Estimated by a model fitted to DFT

orthorhombic ZrGe(001) on a cubic BaNbO3(110) substrate by estimated r2SCAN+rVV10 => work of separation 1.25 J/m²
orthorhombic Ir3Si4(100) on an orthorhombic PtGe2(010) substrate by estimated r2SCAN+rVV10 => work of separation 3.01 J/m²
P63/mmc NiAs(10-10) on Fddd InOF(101) by estimated r2SCAN+rVV10 (remark: this method failed a lab check: work of separation) => work of separation 0.76 J/m²
tetragonal TiAl3(112) on a rhombohedral NaHF2(11-20) substrate by estimated r2SCAN+rVV10 (remark: this method failed a lab check: work of separation) => work of separation 0.76 J/m²
I4/mmm Y2BiO2(103) on P63/mmc Be(0001) by estimated r2SCAN+rVV10 => work of separation 1.45 J/m²
R-3m Bi(01-12) on P21/c HfO2(11-1) by estimated r2SCAN+rVV10 (remark: this method failed a lab check: work of separation) => work of separation 0.44 J/m²
Co(0001) on Al-ended AlB2(0001) (aluminium diboride structure) by estimated r2SCAN+rVV10 (remark: this method has passed no lab check, and failed one on pairs that react) => work of separation 4.36 J/m²
rhombohedral PdCoO2(01-15) on a tetragonal W2B(101) substrate by estimated r2SCAN+rVV10 => work of separation 4.32 J/m²
hexagonal V2AlC(10-10) on a hexagonal Ti2GaN(10-10) substrate by estimated r2SCAN+rVV10 => work of separation 4.48 J/m²
cubic VIr3(110) on a tetragonal RuO2(110) substrate by estimated r2SCAN+rVV10 => work of separation 3.33 J/m²
TiO2(110) (P4_2/mnm) on a tetragonal MgH2(100) substrate by estimated r2SCAN+rVV10 => work of separation 1.01 J/m²
molybdenum disilicide-type WSi2(101) with a Rh(001) overlayer by estimated r2SCAN+rVV10 (remark: this method has passed no lab check, and failed one on pairs that react) => work of separation 5.03 J/m²